Q: What does ML-r2SCAN+rVV10 give for a Cs (110) [Im-3m]/SrSnO3 (010) [Pnma] junction, fit 3 (remark: this method failed a lab check)?
A: The work of separation is 1.33 J/m².

Q: What does ML-r2SCAN+rVV10 give for I4/m Nb5Se4(110) on P4/nmm BiOCl(001) (remark: this method failed a lab check)?
A: The work of separation is 0.40 J/m².

Q: What does ML-r2SCAN+rVV10 give for a TiW (111) [Fd-3m] [bcc (111)]/BaHBr (001) [P4/nmm] junction (remark: this method failed a lab check)?
A: The work of separation is 0.76 J/m².

Task: estimate the ML-r2SCAN+rVV10 result for a BaAu2P4 (011) [Fddd]/BN (0001) [P6_3/mmc] junction (remark: this method failed a lab check).
Answer: work of separation 0.30 J/m²